# Estimates from a network trained on simulations (not first-principles results)

## a-Al₂O₃ covered by NbTa, with 4.5 interfacial O atoms per nm²
ML-DFT (r2SCAN) results
remark: a learned potential made the glass; this method failed a lab check
effective workfunction Φ_eff: 4.11 eV

## orthorhombic CuP₃O₈ in Pca2₁, orthorhombic
ML-DFT (r2SCAN) results
shear modulus: 22.2 GPa

## rhombohedral TiHf₃Pd₈Sn₄ in R-3m, rhombohedral
ML-DFT (r2SCAN) results
formation energy per atom: -0.67 eV/atom

## ErPt₂/AlGaN₂(000-1) interface
ML-r2SCAN with HSE06 band edges results
remark: this method failed a lab check; 4f levels left out
Schottky barrier height for electrons: 1.46 eV

## bcc Nb, dilute Sr dopant
ML-DFT (r2SCAN) results
solution energy referenced to the solute's elemental chemical potential: 3.37 eV

## film of monoclinic Nb₂Se(001) on cubic PbSe(110)
ML-r2SCAN+rVV10 results
remark: this method failed a lab check
interfacial work of separation: 0.72 J m-2

## tetragonal Sc₂Pd₉Au in P4/mmm, tetragonal
ML-DFT (r2SCAN) results
shear modulus: 53 GPa

## Sn(100)/Ta₂O₅(111) (B-type pentoxide structure) stack
ML-r2SCAN+rVV10 with HSE06 band edges results
Schottky barrier height for electrons: 0.98 eV

## BiF3 in Pmmn
ML-DFT (r2SCAN) results
mh*: 2.64 mₑ

## orthorhombic SrMg₉Zn₁₂Pd₄ in Pmma, orthorhombic
ML-DFT (r2SCAN) results
estimated energy band gap: 0.00 eV

## film of tetragonal Nb₅Ge₃(211) on cubic SrO(100)
ML-r2SCAN+rVV10 results
remark: this method failed a lab check
interfacial work of separation: 1.29 J m-2

## a-ZrO₂ covered by largely disordered TiZn, with 7 interfacial O atoms per nm²
ML-DFT (r2SCAN) results
remark: a learned potential made the glass; this method failed a lab check
effective workfunction Φ_eff: 3.81 eV

## trigonal NaYAu₂As₂ in P-3m1, trigonal
ML-hybrid DFT (HSE06) results
estimated energy band gap: 0.00 eV

## bilayer WS2
ML-r2SCAN+rVV10 results
remark: this method failed a lab check
work of adhesion: 0.344 J m-2

## monoclinic Y₃Rh₂Sb₃ in P2₁/m, monoclinic, (10-1) surface
ML-DFT (r2SCAN) results
surface energy γ: 0.91 J m-2

## K₀.₅Na₀.₅NbO₃–NaTa₀.₅Sb₀.₅O₃ heterointerface on GdScO₃(001)
an ML model of a dielectric-dependent hybrid with spin–orbit coupling results
remark: this method failed a lab check
electron barrier from K₀.₅Na₀.₅NbO₃ into NaTa₀.₅Sb₀.₅O₃: 1.36 eV

## a-SiO₂-Y₂O₃-Al₂O₃ (16.4 mol% Y₂O₃ and 15.1 mol% Al₂O₃, balance SiO₂)
ML-DFT (r2SCAN) results
remark: a learned potential made the glass
estimated band gap including tail states: 4.65 eV

## a-Ag₃Sb₃₂Se₆₅
ML-r2SCAN+rVV10 results
remark: a learned potential made the glass
E-modulus: 20.3 GPa

## trigonal Rb₃Sc₂AlF₁₂ in P3₁, trigonal
ML-hybrid DFT (HSE06) results
electronic part of the relative permittivity (εel): 2.02

## MnP6H2O4S2·2H2O in P-1
ML-hybrid DFT (HSE06) results
electronic part of the relative permittivity (εel): 3.21

## amorphous B0.8Mg0.2O1.2N0.13 on 4H-SiC
ML-r2SCAN with hybrid band edges results
remark: a learned potential made the glass; this method failed a lab check
electron barrier from 4H-SiC into B₀.₈Mg₀.₂O₁.₂N₀.₁₃: 2.77 eV

## monoclinic Sc₃ONS₂ in C2/m, monoclinic, Sc vacancy (V_Sc)
ML-DD-RSH-CAM results
remark: further charges may be stable
(0/+) CTL above the VBM: 1.49 eV

## Ni₃Sb/Ge(110) interface
ML-r2SCAN with HSE06 band edges results
remark: this method failed a lab check
Schottky barrier height for electrons: 0.57 eV

## monoclinic HfSeS in C2/m, monoclinic
ML-r2SCAN+rVV10 results
effective mass of electrons: 0.56 mₑ

## a-Ti₀.₇Hf₀.₃O₁.₇₁N₀.₁₉ on a ML WS₂ substrate
ML-r2SCAN with hybrid band edges results
remark: a learned potential made the glass; this method failed a lab check
electron barrier from WS₂ into Ti₀.₇Hf₀.₃O₁.₇₁N₀.₁₉: 0.28 eV

## HfPt₃/β-Ga₂O₃(001) interface
ML-r2SCAN with HSE06 band edges results
remark: this method failed a lab check
Schottky barrier height for electrons: 0.46 eV

## zinc-blende CaTe, paired Ca-on-Te and Te-on-Ca antisites, charge: 0
ML-DFT (r2SCAN) results
formation energy of a pair of neighbouring anti-site defects: 6.01 eV

## triclinic CrZrF₇ in P-1, triclinic
ML-r2SCAN+U+rVV10 results
estimated energy band gap: 3.61 eV

## trigonal SrBiP in P-3m1, trigonal
ML-hybrid DFT (HSE06) results
estimated energy band gap: 0.00 eV

## GaAs–Pd heterointerface on GaAs(001)
ML-HSE06 with spin–orbit coupling results
remark: this method failed a lab check
hole barrier from GaAs into Pd: 0.35 eV

## a-Nb₂O₅-Ta₂O₅-HfO₂-GeO₂ (30.9 mol% Ta₂O₅, 22.8 mol% HfO₂ and 14.6 mol% GeO₂, balance Nb₂O₅)
ML-r2SCAN+rVV10 results
remark: a learned potential made the glass
E-modulus: 81 GPa

## orthorhombic BaIn₂O₄ in Ama2, orthorhombic
ML-DFT (r2SCAN) results
estimated energy band gap: 2.03 eV